Estimates for ideal, clean interfaces

Q: What does ML-predicted r2SCAN+rVV10 give for fcc Pb(100) on top of monoclinic TaAs2(10-1)?
A: The work of separation per unit area is 0.91 J/m^2.

Task: estimate the ML-predicted r2SCAN+rVV10 result for cubic CdSe(110) on top of antifluorite Mg2Si(110).
Answer: work of separation per unit area 1.43 J/m^2

Task: estimate the ML-predicted r2SCAN+rVV10 result for rhombohedral KErS2(10-14) on top of tetragonal BaTiO3(110).
Answer: work of separation per unit area 0.81 J/m^2

Task: estimate the ML-predicted r2SCAN+rVV10 result for tetragonal Mo3B2(110) on top of orthorhombic RuGa2(010) (remark: this method failed a lab check: work of separation).
Answer: work of separation per unit area 4.16 J/m^2

Task: estimate the ML-predicted r2SCAN+rVV10 result for tetragonal Ni3P(110) on top of orthorhombic TiGe2(001).
Answer: work of separation per unit area 2.71 J/m^2

Q: What does ML-predicted r2SCAN+rVV10 give for bcc W(110) on top of cubic TlBr(110) (remark: this method failed a lab check: work of separation)?
A: The work of separation per unit area is 1.13 J/m^2.

Q: What does ML-predicted r2SCAN+rVV10 give for P4/mmm TiAlN2(001) [rock salt (100)] on I-42m NiSi3P4(102) (remark: this method failed a lab check: work of separation)?
A: The work of separation per unit area is 1.94 J/m^2.

Task: estimate the ML-predicted r2SCAN+rVV10 result for tetragonal TiAl(001) on top of tetragonal MnAl(001).
Answer: work of separation per unit area 5.01 J/m^2

Q: What does ML-predicted r2SCAN+rVV10 give for orthorhombic Au2O3(010) on top of orthorhombic AlInN2(100) [wurtzite (11-20)]?
A: The work of separation per unit area is 2.97 J/m^2.

Task: estimate the ML-predicted r2SCAN+rVV10 result for orthorhombic CaAg(010) on top of tetragonal CoPt(101).
Answer: work of separation per unit area 2.67 J/m^2

Task: estimate the ML-predicted r2SCAN+rVV10 result for orthorhombic BaBr2(001) on top of cubic CdSe(111)A.
Answer: work of separation per unit area 0.4 J/m^2

Q: What does ML-predicted r2SCAN+rVV10 give for cubic Laves phase PrPt2(100) on top of cubic CoSi2(110)?
A: The work of separation per unit area is 3.41 J/m^2.

Task: estimate the ML-predicted r2SCAN+rVV10 result for Fd-3m SrPd2(111) on Pm-3m YPt3(111).
Answer: work of separation per unit area 2.89 J/m^2

Q: What does ML-predicted r2SCAN+rVV10 give for I-42d MgSiAs2(100) on F-43m InP(110)?
A: The work of separation per unit area is 1.02 J/m^2.

Task: estimate the ML-predicted r2SCAN+rVV10 result for cubic CoSi(111) on top of hexagonal LiPd(10-10).
Answer: work of separation per unit area 3.25 J/m^2

Q: What does ML-predicted r2SCAN+rVV10 give for Fm-3m NdSb(100) on I4/mcm W5Si3(100)?
A: The work of separation per unit area is 1.85 J/m^2.